Calculated results with some random noise added

C-type Y2O3, Ca–H defect pair (Ca_Y–H_i) by approximate HSE → binding energy (positive if they attract) (between neutral defects) 4.76 eV
hexagonal La2O3 (P-3m1), N–N defect pair (N_O–N_O) by approximate HSE (remark: N_O–N_O(+4) may not be converged; the host may rearrange around N_O(+2); a level of N_O–N_O may be missing) → binding energy (positive if they attract) (N_O(+2) + N_O(+2) → N_O–N_O(+4)) 3.65 eV
GaN, Li–Mn defect pair (Li_Ga–Mn_Ga) by approximate HSE → binding energy (positive if they attract) (between neutral defects) 2.37 eV
InGaZnO4 (P2/m), Al–Ga defect pair (Al_Zn–Ga_Zn), ordered mixed crystal by approximate HSE → binding energy (positive if they attract) (between neutral defects) -0.14 eV